Estimates only: a machine-learned model predicted what each named method would give, and no value below is a calculation or measurement. Some random noise has been added.

Within the surrogate r2SCAN approximation, the segregation energy per atom (most stable interface position minus a position inside the semiconductor) for an extra Cu atom between lattice sites at the interface that Si(111) forms with TiC (rock salt) (remark: an idealized interface) takes the value -1.77 eV.
We report the surrogate r2SCAN best-site segregation energy (interface minus semiconductor interior) for an interstitial Mn atom at the interface that Si(111) forms with ScIr (relaxed from COD 1537629) (remark: an idealized interface) as -1.9 eV.
This section concerns an interface between La5Si3 (relaxed from COD 1531377) and Ge(111) containing a single Pt interstitial (remark: an idealized interface), whose minimum segregation energy (interface minus semiconductor interior, at the most favourable site) in surrogate r2SCAN is -3.26 eV.
The segregation energy per dopant atom obtained with surrogate r2SCAN for Al at an interstitial site at the interface of Ge(001) with an overlayer of Rh2Sn (relaxed from COD 1522864) (remark: an idealized interface) is -3.25 eV.
What does surrogate r2SCAN give for the solute segregation energy (energy with the dopant at its preferred interface site less that with it in the semiconductor) of a substitutional P atom located at the Si(001)/amorphous HfSiO4 boundary (remark: an idealized interface; a learned potential made the glass)? -0.6 eV.
